Compound & Space group & Case & Method & Remark & Result \\
\hline
VBiF9 & P1 & - & ML-r2SCAN + spin-orbit coupling & - & conduction-band spin splitting Δ_c 2 meV \\
V2NiAsP & P63/mmc, No. 194 & - & ML-DFT (r2SCAN) & - & Poisson coefficient 0.25 \\
CaTiS3 & Pnma & Ti vacancy, in the growth that favours it most & ML-r2SCAN with HSE06 band edges & further charges may be stable & E_form at the VBM (q = -1) 3.1 eV \\
La3Ga5 & Cmcm, No. 63 & - & ML-DFT (r2SCAN) & - & E_coh 4.0 eV/atom \\
Ca3GaAl4 & Pmmn & - & ML-DFT (r2SCAN) & - & mass per unit volume 2.6 g/cm³ \\
Ba2SrHfSe5 & Cmc21 & (010) surface & ML-r2SCAN+rVV10 & - & estimated electronic band gap of the surface 0.4 eV \\
(10-10)-oriented KSmO2 surface & R-3m, No. 166 & from the bulk band edges & ML-hybrid DFT (HSE06) & 4f levels left out & conduction band minimum below the vacuum level -0.7 eV \\
Sc15Co6Pd4Au5 & P-3m1 & - & ML-DFT (r2SCAN) & - & atomic volume 18 Å3/atom \\